# Values estimated by a neural network for real and hypothetical materials

| crystal | functional | interfacial energy σ [J m⁻²] |
|---|---|---|
| LaRh3 on InP(001) | ML-DFT-r2SCAN | -0.9 |
| InP(001)/NiAs interface | ML-DFT-r2SCAN | 0.8 |
| GaP(110)/Ti2Cu3 interface | ML-DFT-r2SCAN | -0.4 |
| AlP(001)/RhSn2 interface | ML-DFT-r2SCAN | 1.0 |
| AlN(10-10)/V4As3 interface | ML-DFT-r2SCAN | 2.4 |
| 3C-SiC(001)/PtCoO2 interface | ML-DFT-r2SCAN | -2.7 |
| Si(110)/NbNi3 interface, with N segregated at the interface | ML-DFT-r2SCAN | -0.2 |
| ZnO(000-1)/NiAs interface | ML-DFT-r2SCAN | 1.3 |
| Sc3CoC4 on Cd2SeTe(110) | ML-DFT-r2SCAN | -0.4 |
| Ga2AsP(001)/TiC interface | ML-DFT-r2SCAN | 0.6 |
| Ge(111)/Pd2Ge interface | ML-DFT-r2SCAN | 0.7 |
| CdSe(0001)/Sc3CoC4 interface | ML-DFT-r2SCAN | -1.3 |
| PdSn4 on AlGaSb2(110) | ML-DFT-r2SCAN | 0.4 |
| N-terminated diamond(001)/Hf5Ge3 interface | ML-DFT-r2SCAN | 1.9 |
| V3Si on AlAs(110) | ML-DFT-r2SCAN | 1.2 |
| Hf3Ge2 on c-BN(001) | ML-DFT-r2SCAN | 3.1 |